Machine-learning estimates, not calculations

β-Ga2O3, nearest-neighbor pair of a Mo atom occupying a Ga site and C replacing an O atom; ML-estimated HSE06 (remark: shallow levels aren't counted); transition level above valence band (+6/+5): 1.28 eV
4H-SiC, Co replacing a C atom paired with an extra, interstitial F atom; ML-predicted HSE06 (remark: shallow levels aren't counted); transition level for -1/-2 relative to the VBM: 2.45 eV